Values estimated by a neural network for materials that may not exist:

When CdTiSb(PO4)3 in R3c is calculated with ML-r²SCAN, the bulk modulus K is 92 GPa.